# Surrogate-model predictions

Crystal & Symmetry & System & Method & Remark & Result \\
\hline
Sm0.6Ta0.4O1.9 in contact with InGaAs2 & - & - & ML-r²SCAN with hybrid band edges & a learned potential made the glass; this method failed a lab check; 4f levels left out & conduction band discontinuity (Sm0.6Ta0.4O1.9 relative to InGaAs2) 2.63 eV \\
Ta7Zr8PtC16 & P-1 & (01-3) surface & ML-r2SCAN meta-GGA & - & vacuum work function 3.58 eV \\
Nd3Ge2PWO14 & P-1, triclinic & (110) slab & ML-r2SCAN meta-GGA & - & surface formation energy 0.81 J m⁻² \\
Co5O12Tm3 & Ia-3d, #230 & Co and Tm on each other's sites, charge: 0 & ML-r2SCAN meta-GGA & - & E_f (close antisite pair) 2.66 eV \\